Estimates only: a machine-learned model predicted what each named method would give, and no value below is a calculation or measurement. Some random noise has been added.

The sequential binding energy (energy with which the preformed neutral cluster holds one further neutral interstitial) that ML-estimated hybrid DFT (HSE06) assigns to an interstitial copper atom added to a vacancy with one Be on neighbouring lattice sites in diamond cubic Si (Fd-3m) is 3.2 eV.
Our ML-estimated hybrid DFT (HSE06) estimate of the pair binding energy (positive if bound) for neutral defects for the La_Si-Cu_i complex in Si is about 2.3 eV.
The ML-estimated hybrid DFT (HSE06) capture energy (drop in energy on adding one neutral interstitial to the neutral cluster) for Ge containing an extra manganese atom between lattice sites attached to a dopant-vacancy complex of composition SnV is about 3.39 eV.
What does ML-estimated hybrid DFT (HSE06) give for the interstitial trapping energy of a single titanium interstitial trapped by a dopant-vacancy complex of composition Al3V in diamond-cubic Ge (remark: all defects neutral)? about 2.72 eV.
For a tantalum–palladium defect pair (Ta_Si–Pd_i) in zincblende Si0.5Ge0.5 (ordered alloy), the binding energy Eb (> 0 is attractive) for neutral defects expected from ML-estimated hybrid DFT (HSE06) is 1.5 eV.
